Estimates, from a fitted model

For each compound: ML-estimated elastic constant C44 [gigapascals]; ML-estimated bulk modulus [GPa]
sodium potassium fluoride Na₀.₀₈K₀.₉₂F [#225]: 12.4 32
EuZr0.95Nb0.05S3: 37.0 73
hafnium yttrium oxide Hf₀.₈₉Y₀.₁₁O₁.₉₀₉: 72 190
intermetallic Dy₂₁In₁₂Mn₈Sn₇: 41.9 70
rubidium strontium fluoride (RbSrF₃) [#221]: 16.0 43
CeRhSi5: 69 120
copper silicide CuSi: 65 120
Rb3ZrF7: 12.7 27